ML estimates (not simulated directly):

Calculations on Cl on O's site in Sr2(SeO4)3 in P2 (in the growth that favours it most) with ML-r2SCAN+rVV10 with HSE06 band edges (remark: further charges may be stable) yield a formation energy (EF = Eg/2) of 1.7 eV.
With ML-r2SCAN with HSE06 band edges, we obtain for a silver vacancy defect in silver cadmium gallium selenide (AgCd2GaSe4) in I-42m (in the growth that favours it most) (remark: further charges may be stable) a formation energy (EF = Eg/2) of 0.4 eV.